Surrogate-model predictions

| Crystal | Method | Remark | Ideal work of separation [J/m^2] |
|---|---|---|---|
| orthorhombic BaCl2(001) covered by cubic HfO2(111) | ML-r2SCAN+rVV10 | - | 0.5 |
| cubic ZnS(110) covered by tetragonal Cr5B3(101) | ML-r2SCAN+rVV10 | this method failed a lab check: work of separation | 2.2 |
| rhombohedral KYS2(10-11) covered by L12 HfIr3(100) | ML-r2SCAN+rVV10 | this method failed a lab check: work of separation | 1.7 |
| antiperovskite Ti3InN(100) covered by cubic RuAl(100) | ML-r2SCAN+rVV10 | - | 7.2 |
| Fm-3m GdSb(100) on P63/mmc WS2(0001) | ML-r2SCAN+rVV10 | this method failed a lab check: work of separation | 0.9 |
| δ-UO3(110) covered by monoclinic Lu2WO6(001) | ML-r2SCAN+rVV10 | - | 1.7 |
| Ti(0001)/NaCl(001) | ML-r2SCAN+rVV10 | this method failed a lab check: a work of adhesion's change between two substrates | 0.6 |
| Re(0001)/Sr-terminated SrZrO3(101) | ML-r2SCAN+rVV10 | this method failed a lab check: a work of adhesion's change between two substrates | 1.1 |
| L12 VRh3(110) covered by anti-ThCr2Si2-type Gd2BiO2(001) | ML-r2SCAN+rVV10 | - | 3.2 |
| tetragonal AgInS2(101) covered by rutile RuO2(101) | ML-r2SCAN+rVV10 | this method failed a lab check: work of separation | 0.9 |
| trigonal MgBe2N2(10-11) covered by monoclinic TaSb2(10-1) | ML-r2SCAN+rVV10 | this method failed a lab check: work of separation | 0.5 |
| Fm-3m Pb(111) on P21/m Ir4Si5(001) | ML-r2SCAN+rVV10 | - | 2 |
| pyrochlore Lu2Sn2O7(110) covered by cubic MgTe2(110) | ML-r2SCAN+rVV10 | - | 1 |
| hexagonal HfB2(0001) covered by trigonal Co2AlSi2(11-20) | ML-r2SCAN+rVV10 | - | 4.7 |
| rhombohedral Bi4Se3(0001) covered by tetragonal MnIr(110) | ML-r2SCAN+rVV10 | - | 1.5 |
| hexagonal La(0001) covered by NaCl-type HoS(100) | ML-r2SCAN+rVV10 | - | 1.4 |
| Y(0001)/InTaO4(010) | ML-r2SCAN+rVV10 | this method failed a lab check: a work of adhesion's change between two substrates | 3.3 |
| AuCu3-type TmIn3(111) covered by hexagonal Zr(0001) | ML-r2SCAN+rVV10 | - | 2.9 |
| hexagonal Ru(0001) covered by tetragonal NbPd3(112) | ML-r2SCAN+rVV10 | - | 5.1 |
| Cmcm LaRh(111) on Fm-3m Pd(110) | ML-r2SCAN+rVV10 | - | 3.7 |
| orthorhombic Sb2S3(101) covered by cubic Ar(110) | ML-r2SCAN+rVV10 | - | 0.2 |
| orthorhombic Ag2SO4(011) covered by α-Al(110) | ML-r2SCAN+rVV10 | this method failed a lab check: work of separation | 1.8 |
| Pm-3m Na3OCl(100) on P-3m1 SnS2(0001) | ML-r2SCAN+rVV10 | - | 0.5 |
| P42/mnm CoGa3(111) on Fm-3m PtIn2(111) | ML-r2SCAN+rVV10 | - | 1.8 |
| Ce(001)/WSi-terminated W5Si3(110) | ML-r2SCAN+rVV10 | this method has passed no lab check, and failed one on pairs that react | 3.4 |
| P63/mmc La(0001) on Cmcm TaB(111) | ML-r2SCAN+rVV10 | - | 3 |
| orthorhombic Cu2SnTe3(010) covered by cubic SrTl(100) | ML-r2SCAN+rVV10 | - | 1.8 |
| hexagonal Ru(0001) covered by tetragonal Hf5Te4(110) | ML-r2SCAN+rVV10 | - | 2.5 |
| orthorhombic Li2PdO2(011) covered by face-centered cubic Ag(111) | ML-r2SCAN+rVV10 | this method failed a lab check: work of separation | 0.8 |
| P63/mmc Cr2AlC(10-10) on P4/mmm PdHg(101) | ML-r2SCAN+rVV10 | - | 1.8 |
| P4/mbm Nb3Si2(110) on P63/m Nb3Se4(10-10) | ML-r2SCAN+rVV10 | - | 2.1 |
| TaN(11-20) [P-62m] covered by fcc Pt(100) | ML-r2SCAN+rVV10 | - | 2.7 |